ML-r2SCAN+rVV10 with HSE06 band edges predicts that monolayer WS2 on CoSi2(111) (remark: this method failed a lab check) has an n-type Schottky barrier height of 1.32 eV.
ML-r2SCAN+rVV10 with HSE06 band edges gives monolayer MoSe2 on Cu(100) (remark: this method failed a lab check) an n-type Schottky barrier height of 0.67 eV.
ML-r2SCAN+rVV10 with HSE06 band edges gives the IrO2(110)/single-layer α-In2Se3 (tetrahedral In down) contact (remark: this method failed a lab check) an n-type Schottky barrier height of 0.74 eV.
ML-r2SCAN+rVV10 with HSE06 band edges predicts that the NbSe2/single-layer α-In2Se3 (octahedral In down) contact (remark: this method failed a lab check) has an n-type Schottky barrier height of 0.34 eV.
ML-r2SCAN+rVV10 with HSE06 band edges gives monolayer arsenene on CoSi2(110) (remark: this method failed a lab check) an n-type Schottky barrier height of 0.74 eV.
ML-r2SCAN+rVV10 with HSE06 band edges predicts that the VS2/single-layer GaS contact (remark: this method failed a lab check) has an n-type Schottky barrier height of 1.96 eV.
ML-r2SCAN+rVV10 with HSE06 band edges predicts that the RhTe2/single-layer SnO contact (remark: this method failed a lab check) has an n-type Schottky barrier height of 2.22 eV.
ML-r2SCAN+rVV10 with HSE06 band edges predicts that monolayer HfS2 on Cu(110) (remark: this method failed a lab check) has an n-type Schottky barrier height of 0.27 eV.
ML-r2SCAN+rVV10 with HSE06 band edges predicts that monolayer MoSSe (Se side down) on Cu3Au(111) (remark: this method failed a lab check) has an n-type Schottky barrier height of 0.76 eV.
ML-r2SCAN+rVV10 with HSE06 band edges predicts that the NiTe2/single-layer MoSSe (Se side down) contact (remark: this method failed a lab check) has an n-type Schottky barrier height of 0.96 eV.
ML-r2SCAN+rVV10 with HSE06 band edges gives the NbC(100)/single-layer PbI2 contact (remark: this method failed a lab check) an n-type Schottky barrier height of -0.47 eV.
ML-r2SCAN+rVV10 with HSE06 band edges gives monolayer phosphorene on Cu(111) (remark: this method failed a lab check) an n-type Schottky barrier height of 0.46 eV.
ML-r2SCAN+rVV10 with HSE06 band edges gives the Mo(100)/single-layer SnO contact (remark: this method failed a lab check) an n-type Schottky barrier height of 2.01 eV.
ML-r2SCAN+rVV10 with HSE06 band edges gives the PtTe2/single-layer WSi2N4 contact (remark: this method failed a lab check) an n-type Schottky barrier height of 1.36 eV.
ML-r2SCAN+rVV10 with HSE06 band edges predicts that the Tl(0001)/single-layer phosphorene contact (remark: this method failed a lab check) has an n-type Schottky barrier height of 0.29 eV.
ML-r2SCAN+rVV10 with HSE06 band edges gives the Cu3Au(111)/single-layer GaSe contact (remark: this method failed a lab check) an n-type Schottky barrier height of 0.77 eV.
ML-r2SCAN+rVV10 with HSE06 band edges gives the NbS2/single-layer SnSe contact (remark: this method failed a lab check) an n-type Schottky barrier height of 1.55 eV.
ML-r2SCAN+rVV10 with HSE06 band edges gives the Pb(111)/single-layer MoSe2 contact (remark: this method failed a lab check) an n-type Schottky barrier height of 0.48 eV.
ML-r2SCAN+rVV10 with HSE06 band edges predicts that the W(111)/single-layer GaSe contact (remark: this method failed a lab check) has an n-type Schottky barrier height of 1.56 eV.
ML-r2SCAN+rVV10 with HSE06 band edges predicts that the Pt(111)/single-layer PdS2 contact (remark: this method failed a lab check) has an n-type Schottky barrier height of 0.79 eV.
ML-r2SCAN+rVV10 with HSE06 band edges predicts that monolayer phosphorene on NbS2 (remark: this method failed a lab check) has an n-type Schottky barrier height of 1.34 eV.
ML-r2SCAN+rVV10 with HSE06 band edges predicts that the Cr(110)/single-layer GeS contact (remark: this method failed a lab check) has an n-type Schottky barrier height of 1.16 eV.
ML-r2SCAN+rVV10 with HSE06 band edges gives the Ag(110)/single-layer MoTe2 contact (remark: this method failed a lab check) an n-type Schottky barrier height of 0.40 eV.
ML-r2SCAN+rVV10 with HSE06 band edges gives the VSe2/single-layer phosphorene contact (remark: this method failed a lab check) an n-type Schottky barrier height of 1.17 eV.